These calculated values have been blurred a little, so none is exact.

Evaluating the barrier height for electrons going from RbSmSe$_{2}$ to PaOBr$_{3}$ for monoclinic PaOBr$_{3}$(001) on rhombohedral RbSmSe$_{2}$(10-11) (remark: 4f levels left out) with approximate r2SCAN+rVV10 with HSE06 band edges gives about -2.0 eV.
We report the approximate r2SCAN vacancy formation energy for vacancy-mediated vanadium diffusion on the molybdenum sublattice in Mo as about 3.16 eV.
Within the approximate r2SCAN approximation, the binding energy of the complex (positive if bound) for P$_{C}^{•}$ + P$_{C}^{•}$ -> (P$_{C}$-P$_{C}$)$^{••}$ for the P$_{C}$–P$_{C}$ complex in 4H-SiC (P6$_{3}$mc, #186) takes the value about -0.6 eV.
For the barrier height for electrons going from AlAs$_{0.8125}$P$_{0.1875}$ to GaAs$_{0.875}$P$_{0.125}$ for AlAs0.8125P0.1875/GaAs0.875P0.125 on GaAs(001), the approximate HSE06 + spin-orbit coupling value is -0.01 eV.
In the case of B substituting for Si in atomic plane 2 of the interface between amorphous Ti$_{0.50}$(Si,Ge)0.50 and Si$_{0.5}$Ge$_{0.5}$ (site 1, coordinated by 1 Ge and 3 Si, sample 13), the bulk-to-site segregation energy from approximate r2SCAN (Ansatz, on VASP's structure, k points: 4) is -0.28 eV.
Approximate r2SCAN upper limit of the migration energy for three-dimensional diffusion for diffusion of the Cl$_{O}$-V$_{O}$ complex in β-Ga$_{2}$O$_{3}$ (C2/m, #12, triply positive) (remark: The guest and the vacancy have formal charges of one sign, so they may repel, and be kept together only by the definition): about 3.14 eV.
The value we adopt for the approximate r2SCAN segregation energy from bulk Si$_{0.5}$Ge$_{0.5}$ of Cl (interstitial) at the boundary between the Si$_{0.5}$Ge$_{0.5}$ layer and the underlying Ge(001) (1.55·10¹⁴ at./cm²) (remark: the alloy is an ordered stand-in) is 0.0 eV.
As for the cubic MgAg(111)/rhombohedral Sr$_{2}$NBr(0001) interface (remark: this method failed a lab check: a barrier's change between two metals on one substrate), the n-type SBH with approximate r2SCAN+rVV10 with HSE06 band edges comes out at 0.47 eV.
Using approximate r2SCAN+rVV10 with HSE06 band edges, we find that the p-type SBH for the hexagonal HfB$_{2}$(11-20)/tetragonal CaZnF$_{4}$(001) interface (remark: this method failed a lab check: a barrier's change between two metals on one substrate) is about 6.0 eV.
Modelling diffusion of the Se$_{S}$-V$_{S}$ complex in zinc blende ZnS (F-43m, #216, doubly positive) with approximate HSE06, one finds that the energy barrier for three-dimensional migration is 1.82 eV.
Evaluating the barrier height for electrons going from InAs to In$_{0.9375}$Ga$_{0.0625}$P for the interface of InAs with Ga$_{0.0625}$In$_{0.9375}$P, strained to InP (001) with approximate HSE06 + spin-orbit coupling gives 0.5 eV.
Approximate r2SCAN trap level E$_{t}$ − E$_{v}$ (+3/+1) for a vacancy of C next to interstitial H in 4H-SiC (P63mc): 0.61 eV.
